Task: estimate the ML-r2SCAN with HSE06's shift result for amorphous Si96Mg4 oxide (remark: a learned potential made the glass; this method failed a lab check).
Answer: predicted Tauc gap energy E_T 7.66 eV

Q: What does ML-r2SCAN with HSE06's shift give for melt-quenched amorphous ZnO-P2O5-TiO2 (molar ratio 84.6:9.9:5.5) (remark: a learned potential made the glass; this method failed a lab check)?
A: The predicted Tauc gap energy E_T is 3.38 eV.

Task: estimate the ML-r2SCAN with HSE06's shift result for melt-quenched amorphous Al2O3-SiO2-CaO (molar ratio 49.3:32.8:17.9) (remark: a learned potential made the glass; this method failed a lab check).
Answer: predicted Tauc gap energy E_T 5.95 eV

Q: What does ML-r2SCAN with HSE06's shift give for amorphous Al43Mg28Ti16N13 oxide (remark: a learned potential made the glass; this method failed a lab check)?
A: The predicted Tauc gap energy E_T is 4.33 eV.